# Properties predicted by machine learning for possibly hypothetical materials

ML-r2SCAN+rVV10 with HSE06 band edges gives the rhodium ditelluride/palladium disulfide monolayer junction (remark: this method failed a lab check) an electron injection barrier of 0.96 eV.
ML-r2SCAN+rVV10 with HSE06 band edges predicts that monolayer BiOBr on Pt3Sn(111) (remark: this method failed a lab check) has an electron injection barrier of 0.09 eV.